Estimates, from a fitted model

Columns: ML-estimated electron effective mass [m₀]; ML-estimated bulk modulus K [GPa]; ML-estimated highest phonon frequency [THz]
BaSr₂MgSnAs₄: 0.338 42.9 8.2
BeTi₂Se₄: 1.01 71 15
C3N: 1.05 40.2 60
Nd₂HfO₅: 0.70 141 21
Li₂BeSiS₄: 0.54 55 18
Zn₃Ga₂Se₃S₃: 0.200 53 11
Ca1.044Cd0.406Fe1.1Zr0.45O4 (Fd-3m): 6.6 157 21
BiGaO₄Zn: 0.62 89 23
K₂Ni₄Ge₈O₂₁: 0.448 88 27
Na₆Zn₂Te₃C₇: 0.71 30.3 40
Pb₀.₉Eu₀.₁Te: 0.084 40.4 1.6
CdF: 0.333 60 8.5
Y₆PbS₁₀: 1.27 72 10
Al₂FeS₄: 5.7 59 15
HgBi2Se4 (Fd-3m): 0.117 48.8 5.6
Ca₁.₄₅ScY₀.₁Sn₀.₄₅O₄: 0.70 143 21
SiCu₄N₄: 0.60 133 27
Rb6AlAs3: 0.213 19.6 10
LiPrSe₂: 0.467 42.7 7.4
sodium tetrachlorozincate (Na₂ZnCl₄) (Pnma, No. 62): 0.461 21.4 9.4
Ca₂CdN₂ (Cmc2₁, No. 36): 0.451 80 17
SbO: 0.451 37.7 17
Cd₁.₄₅In₀.₄Al₀.₇Sn₀.₄₅O₄: 0.268 161 22
As4Cd3GeMg: 0.080 56 9.2